Estimated by a model fitted to DFT

alpha-SnO (P4/nmm), P_O-V_O complex by surrogate HSE06 -> binding energy of the -1 complex 0.36 eV
wurtzite BeO, mobile interstitial Zr, q = 0 by estimated r2SCAN -> migration enthalpy 1.55 eV